Task: estimate the ML model of a dielectric-dependent hybrid with spin–orbit coupling result for the β-Al0.25In0.25Ga1.5O3–β-(Al0.625Ga0.375)2O3 heterointerface on a (010) β-Ga2O3 substrate (remark: this method failed a lab check).
Answer: hole barrier from β-Al0.25In0.25Ga1.5O3 into β-Al1.25Ga0.75O3 0.07 eV

Q: What does ML-r²SCAN give for Ba4Mg4In3Sn3 (P63/mmc, #194)?
A: The formation energy per atom is -0.54 eV/atom.

Task: estimate the ML-r2SCAN+rVV10 result for Ba2CaUS6 (P21/c).
Answer: effective hole mass 2.72 mₑ

Q: What does ML-r²SCAN give for the SnSi–Al2O3 interface (remark: a learned potential made the glass)?
A: The rigid work of separation is 0.81 J/m^2.